Rough figures, taken from calculations and perturbed at random

Formula, Symmetry, Case, Theory, "Binding energy (neutral pair from neutral constituents, isolated defects minus complex) [eV]"
o-hafnia, Pca21, titanium-for-hafnium substitution next to a zirconium-for-hafnium substitution (Ti_{Hf}–Zr_{Hf}), approximate HSE, 0.12